At the ML-r2SCAN level, Ra3IrO5 in Immm shows a density of 9.6 g/cc. At the ML-r2SCAN level, La2Pd3AgBi4 in P-4m2 shows an interband ε_2 at 1 eV of 26.2.